A fitted model's guesses (not simulated directly)

K3Rb10BSe4S4 in P-1, triclinic / ML-r2SCAN+rVV10 / me* 0.40 m_e
Y3ScC6N12 in Ibam / ML-r²SCAN / me* 1.53 m_e